Approximate values from a learned model for real and hypothetical materials (not simulated directly)

With ML-rev-vdW-DF2, we obtain for Y₂As₂Rh₄C in Cm a formation energy of -0.78 eV atom⁻¹. With ML-r²SCAN+rVV10 with HSE06 band edges, we obtain for the monoclinic As₂Te₃(001)/monoclinic ScAl₃N₄(010) [wurtzite (11-20)] heterointerface a hole barrier from As₂Te₃ into ScAl₃N₄ of 1.75 eV. With ML-r²SCAN+rVV10 with HSE06 band edges, we obtain for Rh(001) on CaZrO3(001) (orthorhombic perovskite structure) an electron Schottky barrier of 2.27 eV. Calculations on oxygen vacancy diffusion in BaBeHf₂O₆ in I4mm (ion charge: -2, path: the easiest) with ML-HSE06 on a learned potential's paths yield an activation energy for migration of 0.57 eV. Calculations on the (11-20) surface of PdGeTe₃ in R-3m with ML-r²SCAN+rVV10 yield an electron work function of 4.92 eV. Calculations on GeMn₂F₆ in C2/m with ML-r²SCAN+U yield a K0 of 45.1 GPa. Calculations on Ta3SBr7 in P3m1 with ML-HSE06 yield a predicted E_gap of 1.57 eV. With ML-r²SCAN+rVV10, we obtain for P-31c Ti6O(0001) on P-3m1 Co2AlSi2(0001) (remark: this method failed a lab check) a work of interfacial separation of 4.43 J m⁻². With ML-r2SCAN, we obtain for the neutral v_O defect in Bi₆RuO₁₂ in P4₁ (oxygen chemical potential at its upper limit) an E_f of 0.74 eV. With ML-HSE06 + SOC, we obtain for the interface of CdSe₁₋ₓTeₓ (x = 0.25) with MgS, coherently strained to (001)-oriented Si₀.₂₅Ge₀.₇₅ (remark: this method failed a lab check) an electron barrier from CdSe₀.₇₅Te₀.₂₅ into MgS of 1.28 eV. With ML-r²SCAN+rVV10, we obtain for Ti₁₂.₇Ge₉.₅Ta₆Nb₃.₅O₆₈.₃ glass (remark: a learned potential made the glass) a Young modulus of 82 GPa. Calculations on Ca₃Al₂GaPN₃F₃ in P2₁/m with ML-r²SCAN+rVV10 yield a mh of 0.84 m₀. Calculations on cobalt-silicon-boron glass (42 at.% Co, 50 at.% Si and 8 at.% B, mass density 2.134 g cm⁻³) with ML-r²SCAN+rVV10 (remark: a learned potential made the glass) yield a Young modulus of 165 GPa. With ML-r²SCAN+rVV10, we obtain for amorphous Hf50Mo29Ti14La7 oxide (remark: a learned potential made the glass) a formation energy E_f of -3.21 eV atom⁻¹. With ML-r²SCAN+rVV10, we obtain for Cs₉K₃TeI₄O₃ in Cmcm a predicted E_gap of 1.77 eV. Calculations on the (31-2) surface of Cu₂O in C2/m (from the bulk band edges) with ML-HSE06 yield an E_vac − E_VBM of 5.50 eV. Calculations on the Hᵢ defect in Na₂Cu₂MgZnTe₄ in P2₁/m with an ML model of the study of a defect (r²SCAN, against HSE06's band edges) (remark: further charges may be stable) yield a defect formation energy at mid-gap under the most favorable growth conditions of 1.26 eV. With ML-r2SCAN, we obtain for the (111) surface of Rh₂CrAl in Fm-3m a surface energy of 2.47 J m⁻². With ML-r2SCAN, we obtain for the (0001) surface of CsNb₁₂C₈Se₈ in P-3m1 an electron work function of 2.01 eV. With ML-r²SCAN+rVV10, we obtain for C₁₈H₃₄N₄O₆ in P-1 a CBM effective mass of 7.9 m₀. With ML-r2SCAN, we obtain for non-crystalline tantalum-cobalt-phosphorus (74 at.% Ta, 6 at.% Co and 20 at.% P) (remark: a learned potential made the glass) a volumetric mass density of 14.53 g/cm^3. Calculations on EuIn(LuO₃)₂ in R-3 with ML-r2SCAN yield a predicted E_gap of 0.51 eV. With ML-HSE06, we obtain for the v_Te defect in BaNd₂Ir₂H₁₂Te in C2/m (remark: further charges may be stable; 4f levels left out) a (+1/0) defect level above the top of the valence band of 1.72 eV. With ML-r²SCAN with HSE06 band edges, we obtain for the Al_Zr defect in CaZrV₂O₈ in I-4m2 (remark: further charges may be stable) an acceptor ionization energy (0/-1) of 1.06 eV.